Estimates for ideal, clean interfaces

Hf(10-10) on MnIr(112) was studied in estimated r2SCAN+rVV10, where its work of separation per unit area equals 4.6 J/m^2. Within estimated r2SCAN+rVV10, Pd(100) on Ag2BaSnS4(010) (remark: this method failed a lab check: work of separation) is found to have a work of separation per unit area of 1.8 J/m^2. Within estimated r2SCAN+rVV10, CaCl2(110) on MgF2(100) is found to have a work of separation per unit area of 0.6 J/m^2. tetragonal YSi2(001) on Zr3Te(100) was studied in estimated r2SCAN+rVV10, where its work of separation per unit area equals 2.7 J/m^2. TaB(111) on TiRe(111) was studied in estimated r2SCAN+rVV10, where its work of separation per unit area equals 5 J/m^2. Within estimated r2SCAN+rVV10, R-3m Bi4Se3(0001) on Fm-3m TaN(100) is found to have a work of separation per unit area of 1 J/m^2. an AgMg(110)/RuO2(101) (rutile structure) stack was studied in estimated r2SCAN+rVV10 (remark: this method has passed no lab check, and failed one on pairs that react), where its interface separation energy equals 2.5 J/m^2. Within estimated r2SCAN+rVV10, CrB(111) on WSi2(001) is found to have a work of separation per unit area of 3.6 J/m^2.